Please note that all values here are machine-learned estimates of the indicated method's results, not actual calculations or measurements. Some random noise has been added.

If you need the best-site segregation energy (interface minus semiconductor interior) for a single Ta interstitial at the junction of CuSe2 (relaxed from COD 4105298) and Si (100) (remark: an idealized interface), surrogate r2SCAN gives -2.42 eV.
Question: For an interface between V2H (relaxed from COD 2300580) and Si (100) containing a single Mn interstitial (remark: an idealized interface), what is the dopant segregation energy in surrogate r2SCAN? Answer: -3.3 eV.
The entry for C substituting for Si at the interface between VP4 (relaxed from COD 1536132) and SiGe (100) (remark: an idealized interface) records the surrogate r2SCAN interface segregation energy as -0.73 eV.
[surrogate r2SCAN] The segregation energy (final minus initial energy as the dopant leaves the semiconductor interior for the best interface site) for one Ag atom in an interstitial position at the interface of Si (110) with an overlayer of WGe2 (remark: an idealized interface) is -2.07 eV.
With exchange and correlation described by surrogate r2SCAN, the interfacial dopant segregation energy for the Ge-on-Si substitution at the junction of BaGe and Si (100) (remark: an idealized interface) is about 0.04 eV.
Based on surrogate r2SCAN, the segregation energy (energy change on moving the dopant from inside the semiconductor to its most stable interface site) for substitutional Sb placed at the TaGe2-on-Ge (110) interface (remark: an idealized interface) is estimated at -1.4 eV.
Result for the P_Si substitutional defect at the interface that Si (100) forms with Co (remark: an idealized interface), surrogate r2SCAN level, solute segregation energy (energy with the dopant at its preferred interface site less that with it in the semiconductor): -0.82 eV.
Density functional theory with surrogate r2SCAN puts the dopant segregation energy (positive if the dopant prefers the semiconductor interior to every interface site) for a substitutional Ga atom at the Si (110) face beneath a layer of ZrSi (remark: an idealized interface) at -1.1 eV.
